Estimates, from a fitted model

# ML-estimated electronic dielectric constant; ML-estimated coefficient of thermal expansion [10⁻⁶ K⁻¹]; ML-estimated Debye temperature θ_D [K]
K8Sb2Se9 4.13, 32.2, 158
Bi(TbO2)3 4.48, 10.8, 338
Zr2CdP4S15 5.5, 12.5, 236
Ga0.65In0.35N 5.5, 4.4, 516
K0.7Na0.3F 1.85, 32.8, 363
Cu0.04Sn0.96O2 (P4_2/mnm) 3.99, 4.1, 546
Y2BeTe3S 7.6, 12.0, 218
mercurous oxide (Hg2O) 7.9, 21.6, 120
Fe1.5Bi0.5O3 5.5, 9.6, 391
AlTe 7.8, 16.2, 199
Tm3Tl3ZnBi2S10 8.0, 13.7, 204
Pb1.83Mg0.3Nb1.7O6.39 5.7, 7.9, 307
Sb10S3O24 4.05, 15.7, 252
MnBi0.12Sb1.88Te4 30.2, 16.0, 165
Pb1.83Mg0.11Nb1.89O6.39 5.8, 7.4, 306
FeSe0.85S0.15 (P4/nmm) 9.9, 16.5, 212
BrHOSr (P63mc) 2.90, 20.1, 215
Sm4Cr2HgGe4O18 3.75, 7.1, 411
BaIn2B2S7 5.3, 12.4, 234
FB3.99Yb0.21 6.2, 7.2, 800
Ho2CdIn2S7 6.0, 8.8, 242
MgCo3S4 8.4, 10.5, 344
BaCr2Te4 (Fd-3m) 10.3, 12.4, 180
Ca16Sb7P3O17 5.9, 15.3, 338